compound; space group; method; reflectance (450 nm) [%]
Sc4Au2Ge7; C2/m; ML-r²SCAN; 56